Estimated by a model fitted to DFT

When niobium arsenide (001) (I41md)/NaInS2(10-14) (R-3m) is calculated with surrogate r2SCAN+rVV10 (remark: this method failed a lab check: work of separation), the W_sep is 2.24 J m-2.
When SnSb2Te4(0001) (R-3m)/La3TaO7(110) (Cmcm) is calculated with surrogate r2SCAN+rVV10, the W_sep is 0.41 J m-2.
When Im-3m V(110) on Fd-3m C(110) is calculated with surrogate r2SCAN+rVV10 (remark: this method failed a lab check: work of separation), the W_sep is 7.25 J m-2.
When zirconium silicate (100) (zircon structure) with a hafnium(0001) overlayer is calculated with surrogate r2SCAN+rVV10 (remark: this method failed a lab check: a work of adhesion's change between two substrates), the W_sep is 1.83 J m-2.